Estimated by a model fitted to DFT

At the ML-r²SCAN+rVV10 level, the cubic TaC (100)/cubic BaF2 (111) interface (remark: this method failed a lab check: work of separation) shows a work of separation of 0.8 J/m2. According to ML-r²SCAN+rVV10, Cmcm ZrSi(001) on I4/mmm ZrH2(101) has a work of separation of 2.1 J/m2. At the ML-r²SCAN+rVV10 level, P2/c ZnWO4(111) on P63mc MgTe(10-10) shows a work of separation of 0.6 J/m2. According to ML-r²SCAN+rVV10, the rhombohedral PtTe (0001)/orthorhombic Cu3Sn (001) interface has a work of separation of 0.8 J/m2. According to ML-r²SCAN+rVV10, the rutile-structured SiO2 (100)/Ni (001) interface (remark: this method failed a lab check: a work of adhesion's change between two substrates) has a work of separation of 0.7 J/m2. At the ML-r²SCAN+rVV10 level, the anti-ThCr2Si2-type Gd2BiO2 (001)/tetragonal CuGaS2 (110) interface (remark: this method failed a lab check: work of separation) shows a work of separation of 2.2 J/m2. According to ML-r²SCAN+rVV10, Pnma Cr3C2(001) on P4/nmm ThOSe(001) (remark: this method failed a lab check: work of separation) has a work of separation of 1.7 J/m2. At the ML-r²SCAN+rVV10 level, the fcc Au (100)/cubic CsCl (100) interface (remark: this method failed a lab check: work of separation) shows a work of separation of 0.5 J/m2.